Estimates for ideal, clean interfaces

Pm-3m Ti$_3$AlN(110) grown on Fd-3m CoCr$_2$O$_4$(100) was studied in ML-predicted r²SCAN+rVV10 (remark: this method failed a lab check: work of separation), where its work of separation (WoS) equals 4.22 J/m^2. Within ML-predicted r²SCAN+rVV10, Cmcm TaB(010) grown on Pnma TiSi(210) is found to have a work of separation (WoS) of 4.15 J/m^2. Cmcm SrSn(111) grown on P2$_1$/m MoTe$_2$(001) was studied in ML-predicted r²SCAN+rVV10, where its work of separation (WoS) equals 0.8 J/m^2. Within ML-predicted r²SCAN+rVV10, Im-3m Mo(110) grown on P6$_3$/mmc ZrNi$_3$(0001) is found to have a work of separation (WoS) of 4.44 J/m^2. Pnma PrScO$_3$(100) grown on Pm-3m SrTiO$_3$(110) was studied in ML-predicted r²SCAN+rVV10, where its work of separation (WoS) equals 2.81 J/m^2. Within ML-predicted r²SCAN+rVV10, P6$_3$mc GaN(0001)B grown on Fm-3m ZrO$_2$(111) is found to have a work of separation (WoS) of 1.99 J/m^2. Within ML-predicted r²SCAN+rVV10, Cmc2$_1$ MoP$_2$(010) grown on Fm-3m ScS(100) is found to have a work of separation (WoS) of 1.48 J/m^2. TiAl-terminated antiperovskite-type Ti$_3$AlN(001) with a Mo(110) overlayer was studied in ML-predicted r²SCAN+rVV10 (remark: this method has passed no lab check, and failed one on pairs that react), where its interfacial cleavage energy equals 3.92 J/m^2. Within ML-predicted r²SCAN+rVV10, Pnma NdGaO$_3$(110) grown on P-3m1 Rb$_2$PtC$_2$(11-20) is found to have a work of separation (WoS) of 1.31 J/m^2. Within ML-predicted r²SCAN+rVV10, CuPd(110) on Mo2N(101) (anti-anatase structure) (remark: this method has passed no lab check, and failed one on pairs that react) is found to have an interfacial cleavage energy of 3.24 J/m^2. Pm-3n Nb$_3$Sn(111) grown on P-3m1 Co$_2$AlSi$_2$(0001) was studied in ML-predicted r²SCAN+rVV10, where its work of separation (WoS) equals 3.87 J/m^2. Pm-3m HoHg(110) grown on Fm-3m RbF(100) was studied in ML-predicted r²SCAN+rVV10 (remark: this method failed a lab check: work of separation), where its work of separation (WoS) equals 0.57 J/m^2. Within ML-predicted r²SCAN+rVV10, Pm-3m SrMg(100) grown on P4/nmm AgLaOS(102) (remark: this method failed a lab check: work of separation) is found to have a work of separation (WoS) of 1.52 J/m^2. Fm-3m HfC(100) grown on C2/m Pt$_3$Si(10-1) was studied in ML-predicted r²SCAN+rVV10, where its work of separation (WoS) equals 2.84 J/m^2. Pnma Ni$_2$Ge(100) grown on Fm-3m ThO$_2$(111) was studied in ML-predicted r²SCAN+rVV10 (remark: this method failed a lab check: work of separation), where its work of separation (WoS) equals 1.29 J/m^2. P63/mmc Cd(10-11) on Pm-3m CsAu(110) was studied in ML-predicted r²SCAN+rVV10 (remark: this method failed a lab check: work of separation), where its work of separation (WoS) equals 0.78 J/m^2. Re(0001) on NaF(001) (rock salt structure) was studied in ML-predicted r²SCAN+rVV10 (remark: this method failed a lab check: a work of adhesion's change between two substrates), where its interfacial cleavage energy equals 0.41 J/m^2. Within ML-predicted r²SCAN+rVV10, R-3m Sb$_2$Te$_3$(0001) grown on R-3m Sb$_2$Te$_2$Se(0001) is found to have a work of separation (WoS) of 0.33 J/m^2. Within ML-predicted r²SCAN+rVV10, P6$_3$/mmc Pm(0001) grown on Pnma HfSi(001) is found to have a work of separation (WoS) of 2.48 J/m^2. Pm-3m YZn(100) grown on P4/mmm SrNb$_4$O$_6$(001) was studied in ML-predicted r²SCAN+rVV10, where its work of separation (WoS) equals 2.14 J/m^2. Fddd TiGe$_2$(111) grown on Pmn2$_1$ TaIrTe$_4$(001) was studied in ML-predicted r²SCAN+rVV10, where its work of separation (WoS) equals 0.51 J/m^2. Within ML-predicted r²SCAN+rVV10, Fm-3m DyH$_2$(110) grown on P6$_3$/m Nb$_3$Te$_4$(10-10) is found to have a work of separation (WoS) of 1.54 J/m^2. Within ML-predicted r²SCAN+rVV10, Im-3m Nb(100) on F-43m CuBr(110) (remark: this method failed a lab check: work of separation) is found to have a work of separation (WoS) of 2.28 J/m^2. Within ML-predicted r²SCAN+rVV10, Pnnm CaCl$_2$(110) grown on P-4m2 InGaAs$_2$(100) [zincblende (110)] is found to have a work of separation (WoS) of 0.33 J/m^2. Within ML-predicted r²SCAN+rVV10, Pnma CoB(110) on I4/mmm NbPd3(101) is found to have a work of separation (WoS) of 5.11 J/m^2. Within ML-predicted r²SCAN+rVV10, C2/m NbAs$_2$(20-1) grown on C2/m Ga$_2$O$_3$(100) (remark: this method failed a lab check: work of separation) is found to have a work of separation (WoS) of 0.41 J/m^2. Within ML-predicted r²SCAN+rVV10, N-terminated ε-Fe2N-type Ta$_2$N(0001) with an Al$_3$Sc(111) overlayer (remark: this method has passed no lab check, and failed one on pairs that react) is found to have an interfacial cleavage energy of 3.08 J/m^2. Pnma Ni$_3$B(010) grown on P-6m2 GaSe(0001) was studied in ML-predicted r²SCAN+rVV10 (remark: this method failed a lab check: work of separation), where its work of separation (WoS) equals 1.3 J/m^2. Within ML-predicted r²SCAN+rVV10, Pnnm Pd$_2$B(110) grown on P4$_2$/mnm ZnF$_2$(110) (remark: this method failed a lab check: work of separation) is found to have a work of separation (WoS) of 0.89 J/m^2. Pnma ZrPtGe(001) grown on P6$_3$/mmc InSe(0001) was studied in ML-predicted r²SCAN+rVV10 (remark: this method failed a lab check: work of separation), where its work of separation (WoS) equals 0.89 J/m^2. Within ML-predicted r²SCAN+rVV10, Pm-3m ScAl3(100) on Pm-3m BaMoO3(100) is found to have a work of separation (WoS) of 2.85 J/m^2. Within ML-predicted r²SCAN+rVV10, P6$_4$22 TaSi$_2$(10-10) grown on P-4m2 InGaP$_2$(112) [zincblende (110)] (remark: this method failed a lab check: work of separation) is found to have a work of separation (WoS) of 1.95 J/m^2.